Approximate values from a learned model for possibly hypothetical materials.

Calculations on monolayer WSSe (S side down) on Cu3Au(111) with ML-r2SCAN+rVV10 with HSE06 band edges (remark: this method failed a lab check) yield an electron barrier of 0.47 eV.
Calculations on the cobalt(101̄0)–1L gallium telluride interface with ML-r2SCAN+rVV10 with HSE06 band edges (remark: this method failed a lab check) yield an electron barrier of 0.61 eV.
With ML-r2SCAN+rVV10 with HSE06 band edges, we obtain for monolayer HfSe2 on NbN(100) (remark: this method failed a lab check) an electron barrier of 0.15 eV.
With ML-r2SCAN+rVV10 with HSE06 band edges, we obtain for the scandium(101̄0)–1L zirconium triselenide interface (remark: this method failed a lab check) an electron barrier of 0.09 eV.
Calculations on the titanium nitride (110)–1L germanium monosulfide interface with ML-r2SCAN+rVV10 with HSE06 band edges (remark: this method failed a lab check) yield an electron barrier of 1.23 eV.
Calculations on monolayer HfS2 on Al(110) with ML-r2SCAN+rVV10 with HSE06 band edges (remark: this method failed a lab check) yield an electron barrier of 0.26 eV.
With ML-r2SCAN+rVV10 with HSE06 band edges, we obtain for monolayer WSe2 on HfTe2 (remark: this method failed a lab check) an electron barrier of 1.35 eV.
With ML-r2SCAN+rVV10 with HSE06 band edges, we obtain for the tantalum carbide (100)–1L tin monoxide interface (remark: this method failed a lab check) an electron barrier of 1.30 eV.
With ML-r2SCAN+rVV10 with HSE06 band edges, we obtain for monolayer HfS2 on Sb(01-12) (remark: this method failed a lab check) an electron barrier of 0.25 eV.
With ML-r2SCAN+rVV10 with HSE06 band edges, we obtain for the zirconium nitride (100)–1L phosphorene interface (remark: this method failed a lab check) an electron barrier of 0.12 eV.
With ML-r2SCAN+rVV10 with HSE06 band edges, we obtain for the iridium(100)–1L zirconium diselenide interface (remark: this method failed a lab check) an electron barrier of 0.50 eV.
With ML-r2SCAN+rVV10 with HSE06 band edges, we obtain for monolayer MoS2 on Y(10-10) (remark: this method failed a lab check) an electron barrier of 0.64 eV.